AuSn on β-Ga2O3(-201) by ML-r2SCAN meta-GGA -> interface energy 1.1 J/m²
CuS2 on top of AlP(001) by ML-r2SCAN meta-GGA -> interface energy -0.1 J/m²
ZrIr2 on top of CdZnTe2(001) by ML-r2SCAN meta-GGA -> interface energy 0.9 J/m²
Cr3Si on top of AlGaN2(10-10) by ML-r2SCAN meta-GGA -> interface energy 2.7 J/m²
Ti2Cu3 on top of Si(111), with interfacial Se by ML-r2SCAN meta-GGA -> interface energy -0.4 J/m²
YPb2 on top of InAlAs2(001) by ML-r2SCAN meta-GGA -> interface energy -0.3 J/m²
Lu5Si3 on top of ZnS(001) by ML-r2SCAN meta-GGA -> interface energy -1.1 J/m²
RuO2 on top of AlN(000-1) by ML-r2SCAN meta-GGA -> interface energy -3.4 J/m²
TaAl3 on top of CdS(000-1) by ML-r2SCAN meta-GGA -> interface energy 0.5 J/m²
Zr3In on top of AlP(001) by ML-r2SCAN meta-GGA -> interface energy -0.1 J/m²
LaPt2 on AlP(110) by ML-r2SCAN meta-GGA -> interface energy 0.5 J/m²
TaNi2Ga on top of 6H-SiC(0001) by ML-r2SCAN meta-GGA -> interface energy 1.7 J/m²
HfGe2 on top of AlGaN2(10-10) by ML-r2SCAN meta-GGA -> interface energy 0.5 J/m²
YIn on top of AlGaAs2(110) by ML-r2SCAN meta-GGA -> interface energy -0.7 J/m²
MgAu on top of ZnO(0001) by ML-r2SCAN meta-GGA -> interface energy -2.0 J/m²
PtSi on top of BAs(001) by ML-r2SCAN meta-GGA -> interface energy 0.7 J/m²
PtSi on top of BP(110) by ML-r2SCAN meta-GGA -> interface energy 1.5 J/m²
Au5Sn on top of AlGaAs2(110) by ML-r2SCAN meta-GGA -> interface energy 0.4 J/m²
Ta2Ni on top of Si(111) by ML-r2SCAN meta-GGA -> interface energy 0.1 J/m²
Ti3Ir on AlGaSb2(110) by ML-r2SCAN meta-GGA -> interface energy 0.4 J/m²
YGe on top of N-terminated diamond(001) by ML-r2SCAN meta-GGA -> interface energy 1.6 J/m²
ScGe on top of AlSb(110) by ML-r2SCAN meta-GGA -> interface energy 0.5 J/m²
Ni2Ga3 on top of Si(111), with interfacial F by ML-r2SCAN meta-GGA -> interface energy -0.3 J/m²
YGa6 on AlGaAs2(110) by ML-r2SCAN meta-GGA -> interface energy 0.3 J/m²